Rough figures, taken from calculations and perturbed at random

| formula | system | theory | remark | result |
|---|---|---|---|---|
| low quartz (silicon dioxide) | complex of a substitutional magnesium impurity at the silicon site and a substitutional magnesium impurity at the silicon site (Mg_{Si}–Mg_{Si}) | approximate hybrid DFT (HSE06) | Mg_Si–Mg_Si can rearrange into a lower defect | binding energy (positive if they attract) (Fermi level at mid-gap) -0.42 eV |
| monoclinic hafnium dioxide | complex of an oxygen vacancy defect and a substitutional carbon impurity at the oxygen site (Vac_{O}–C_{O}) | approximate hybrid DFT (HSE06) | - | binding energy (positive if they attract) (C_O(-2) + v_O(+1) → C_O–v_O(-1)) 0.84 eV |
| elemental silicon-I | complex of a substitutional phosphorus impurity and a substitutional bismuth impurity (P_{Si}–Bi_{Si}) | approximate hybrid DFT (HSE06) | - | binding energy (positive if they attract) (Bi_Si(0) + P_Si(+1) → Bi_Si–P_Si(+1)) 0.26 eV |